Surrogate-model predictions

formula & theory & remark & work of separation [J m⁻²] \\
\hline
P21212 Pd7Se4(010) on P21/c HfO2(10-1) & surrogate r²SCAN+rVV10 & this method failed a lab check: work of separation & 1.18 \\
cubic Cu(110)/orthorhombic Ba5Sb4(201) interface & surrogate r²SCAN+rVV10 & this method failed a lab check: work of separation & 1.67 \\
orthorhombic Ir3Si4(100)/rhombohedral NiS(11-20) interface & surrogate r²SCAN+rVV10 & - & 1.75 \\
orthorhombic SrGd2O4(100)/hexagonal CdBr2(0001) interface & surrogate r²SCAN+rVV10 & - & 0.3 \\
orthorhombic NiSi(111)/cubic Th(111) interface & surrogate r²SCAN+rVV10 & - & 3.63 \\
cubic HfPdSn(100)/monoclinic La2SiO5(010) interface & surrogate r²SCAN+rVV10 & - & 1.2 \\
La(001) bonded to BaWO4(101) & surrogate r²SCAN+rVV10 & this method failed a lab check: a work of adhesion's change between two substrates & 0.8 \\
orthorhombic Ru4Si3(010)/hexagonal CoSn(10-10) interface & surrogate r²SCAN+rVV10 & - & 3.19 \\
HfO2(210) [Pca21]/tetragonal Zr3GeO8(101) interface & surrogate r²SCAN+rVV10 & - & 2.95 \\
P63mc MoN(10-10) on P4/mmm SrNb4O6(001) & surrogate r²SCAN+rVV10 & - & 1.78 \\
hexagonal Pt2Ge(11-21)/orthorhombic RuP2(010) interface & surrogate r²SCAN+rVV10 & this method failed a lab check: work of separation & 2.76 \\
Mo(110) bonded to NbO(110) & surrogate r²SCAN+rVV10 & this method has passed no lab check, and failed one on pairs that react & 3.64 \\